A fitted model's guesses for known or invented materials (not first-principles results):

ML-r²SCAN predicts that orthorhombic VIrB [Pnma, #62] has a bulk modulus of 289 GPa.
ML-r²SCAN predicts that a (001)-oriented surface of orthorhombic Na2LuMoO4(PO4) [Ibca, #73] has a surface energy of 0.55 J/m².